* FeAl2Ge (P63/mmc): ML-DFT-r2SCAN formation energy -0.1 eV/atom